orthorhombic BaMg3S4 (Cmmm) by ML-r2SCAN+rVV10 → mh* 0.88 m_0
monoclinic AgBi5Nb4O18 (Cm) by ML-DD-r2SCANH with spin-orbit coupling → estimated energy gap 3.68 eV
monoclinic YbAl10Fe4BIr6 (C2/m) by ML-r2SCAN → ħω_p 2.14 eV
TiAl(101) deposited on AlN(11−20) by ML-r2SCAN+rVV10 with HSE06 band edges → n-type barrier height 2.57 eV